Surrogate-model predictions for materials that may not exist (not calculations).

Formula, Symmetry, Theory, Single-crystal elastic constant C66 [GPa]
AgMnS2, #63, ML-r2SCAN+U, 11.4
Pt9GaSn2, #123, ML-DFT-r2SCAN, 87.0